Calcium vacancy migration in BaCa23Sn4O32 (space group Cmmm) (ion charge: 2, path: the easiest) was studied in ML-HSE06 on a learned potential's paths, where its migration barrier equals 1.13 eV.
Within ML-HSE06 on a learned potential's paths, magnesium vacancy migration in chalcopyrite MgGeP2 (ion charge: 2, path: the easiest) is found to have a migration barrier of 0.64 eV.
Within ML-HSE06 on a learned potential's paths, N_i diffusion in C6H6N4O3Pb (space group P21/c) (ion charge: 2, path: the easiest) is found to have a migration barrier of 0.64 eV.
Within ML-r2SCAN on a learned potential's paths, Sc_i diffusion in Ga3ScAs4 (space group P-43m) (ion charge: 3, path: the easiest) is found to have a migration barrier of 1.00 eV.
Ba_i diffusion in Ba2La3MgMo2 (space group P-1) (path: the easiest) was studied in ML-r2SCAN on a learned potential's paths, where its migration barrier equals 0.26 eV.
Sr migration by the interstitial mechanism in Sr2CuO3 (space group Immm) (charge: 2, path: the easiest) was studied in ML-r2SCAN on a learned potential's paths, where its migration barrier equals 1.24 eV.
Within ML-r2SCAN on a learned potential's paths, Sr migration by the interstitial mechanism in SrSc2Si3Sb2CO15 (space group P-6c2) (charge: 2, path: the easiest) is found to have a migration barrier of 1.80 eV.
Within ML-HSE06 on a learned potential's paths, Te_i diffusion in Mg3CdTe4 (space group P-43m) (path: the easiest) is found to have a migration barrier of 0.35 eV.